Values estimated by a neural network for possibly hypothetical materials:

crystal & space group & case & functional & change in net magnetic moment [Bohr magnetons] \\
\hline
ordered K$_{0.5}$Na$_{0.5}$S & #3 & neutral missing S atom, S-rich & ML-r2SCAN & 0.00 \\
Sr2HfO4 & P4122 & neutral Hf vacancy, Hf-rich & ML-r2SCAN & 1.05 \\
Ni21Ge2Pt6 & Fm-3m & neutral Pt vacancy, Pt-rich & ML-r2SCAN & -0.11 \\
GdZnSi$_3$ & #65 & neutral missing Si atom, Si-rich & ML-r2SCAN & 0.03 \\